Within ML-r2SCAN, Pt₂CoTi₆ (space group P3̄m1, trigonal) is found to have a reflectance (650 nm) of 58 %.
Within ML-r2SCAN, Mg₂IrAu₈ (space group Immm, orthorhombic) is found to have a reflectance (650 nm) of 65 %.
Ca₃LaMg₈ (space group R3m, rhombohedral) was studied in ML-r2SCAN, where its reflectance (650 nm) equals 78 %.
AlSnCo₂ (space group P4/mmm, tetragonal) was studied in ML-r2SCAN, where its reflectance (650 nm) equals 46 %.
IrSi₆ (space group Cmmm, orthorhombic) was studied in ML-r2SCAN, where its reflectance (650 nm) equals 43 %.
Within ML-r2SCAN, Hf₁₈Ga₄SnIr₆Pb₃ (space group Fm3̄m, cubic) is found to have a reflectance (650 nm) of 50 %.
Within ML-r2SCAN, Nb₃Si₆GeMo₃Pd₅ (space group Pmc2₁, orthorhombic) is found to have a reflectance (650 nm) of 53 %.
Within ML-r2SCAN, Ca₂Pt₃Ga₄Sn (space group P4̄m2, tetragonal) is found to have a reflectance (650 nm) of 63 %.
La₄In₉Ga₂Bi₁₂ (space group C2/m, monoclinic) was studied in ML-r2SCAN+rVV10, where its reflectance (650 nm) equals 65 %.
Zr₃Sc₉Si₄Pd₂ (space group P4/mmm, tetragonal) was studied in ML-r2SCAN, where its reflectance (650 nm) equals 53 %.
LaNi₃Si₂ (space group Imma, orthorhombic) was studied in ML-r2SCAN, where its reflectance (650 nm) equals 48 %.
Zr3PtAl4 (space group P4/mmm) was studied in ML-r2SCAN, where its reflectance (650 nm) equals 53 %.
Within ML-r2SCAN, Gd3HfCo2 (space group Pmc21) is found to have a reflectance (650 nm) of 52 %.
Within ML-r2SCAN, SrIn₅Ga₂ (space group Immm, orthorhombic) is found to have a reflectance (650 nm) of 73 %.
LaMgPt₆ (space group P4/mmm, tetragonal) was studied in ML-r2SCAN, where its reflectance (650 nm) equals 55 %.
Y₂MgGa₄Fe₃Pt₃Pb (space group P4̄m2, tetragonal) was studied in ML-r2SCAN, where its reflectance (650 nm) equals 56 %.
BaAlIn₁₂Ni₃ (space group Cm, monoclinic) was studied in ML-r2SCAN, where its reflectance (650 nm) equals 71 %.
Cu₃InS₄ (space group I4̄2m, tetragonal) was studied in ML-r2SCAN, where its reflectance (650 nm) equals 12 %.
Ag₃Bi (space group Pm3̄m, cubic) was studied in ML-r2SCAN, where its reflectance (650 nm) equals 64 %.
Mg2Pd4Al3 (space group C2/m) was studied in ML-r2SCAN, where its reflectance (650 nm) equals 73 %.
Within ML-r2SCAN, Co₃Rh₄Pt (space group P6̄m2, hexagonal) is found to have a reflectance (650 nm) of 72 %.
Within ML-r2SCAN, VMo₃B₄ (space group F4̄3m, cubic) is found to have a reflectance (650 nm) of 58 %.
Within ML-r2SCAN, YSn₃Bi₃SbRh₂ (space group Pn3̄m, cubic) is found to have a reflectance (650 nm) of 61 %.
HfCu₄Mg (space group F4̄3m, cubic) was studied in ML-r2SCAN, where its reflectance (650 nm) equals 71 %.